{"compound": "orthorhombic Sr2Sb3", "space_group": "Pnna, orthorhombic", "method": "ML-r2SCAN+rVV10", "interband ε2 (5 eV)": 6.8}